According to an ML model of a dielectric-dependent hybrid with spin–orbit coupling, Ba0.5Pb0.5TiO3/BaTiO3 on LaGa0.5Sc0.5O3(001) (remark: this method failed a lab check) has an Ec(second layer) - Ec(first layer) of 0.04 eV.

According to an ML model of a dielectric-dependent hybrid with spin–orbit coupling, the β-Sc2O3/β-AlInxGa1−xO3 (x = 0.25) heterojunction (substrate: β-Al1.25In0.5Ga0.25O3(−201)) (remark: this method failed a lab check) has an Ec(second layer) - Ec(first layer) of -0.63 eV.

At the ML model of a dielectric-dependent hybrid with spin–orbit coupling level, the β-AlInxGa1−xO3 (x = 0.25)/β-Al0.5In0.25Ga1.25O3 heterojunction (substrate: β-Al0.5Ga1.5O3(001)) (remark: this method failed a lab check) shows an Ec(second layer) - Ec(first layer) of -0.35 eV.

At the ML model of a dielectric-dependent hybrid with spin–orbit coupling level, the CaZrO3/BaxSr1−xTiO3 (x = 0.5) heterojunction (substrate: SrZrO3(001)) (remark: this method failed a lab check) shows an Ec(second layer) - Ec(first layer) of -2.09 eV.

At the ML model of a dielectric-dependent hybrid with spin–orbit coupling level, the KTaxNb1−xO3 (x = 0.5)/SrHfO3 heterojunction (substrate: Ca0.5Pb0.5HfO3(001)) (remark: this method failed a lab check) shows an Ec(second layer) - Ec(first layer) of 2.75 eV.

According to an ML model of a dielectric-dependent hybrid with spin–orbit coupling, NaTaO3/SrHf0.75Ti0.25O3 on CaZr0.5Ge0.5O3(001) (remark: this method failed a lab check) has an Ec(second layer) - Ec(first layer) of 0.58 eV.

At the ML model of a dielectric-dependent hybrid with spin–orbit coupling level, Sr0.5Pb0.5SnO3/SrHfO3 on PbSnO3(001) (remark: this method failed a lab check) shows an Ec(second layer) - Ec(first layer) of 2.22 eV.

According to an ML model of a dielectric-dependent hybrid with spin–orbit coupling, the BaxPb1−xZrO3 (x = 0.5)/BaTiO3 heterojunction (substrate: CaGeO3(001)) (remark: this method failed a lab check) has an Ec(second layer) - Ec(first layer) of -1.03 eV.